Machine-learning estimates, not calculations

We ran ML-r2SCAN+rVV10 on Pbcn MgTe2O5(010) on P3121 BiPO4(0001) and found that its work of separation is 0.96 J/m².

We ran ML-r2SCAN+rVV10 on Ta2N(10-10)/Nb2AlC(0001) and found that its work of separation is 4.52 J/m².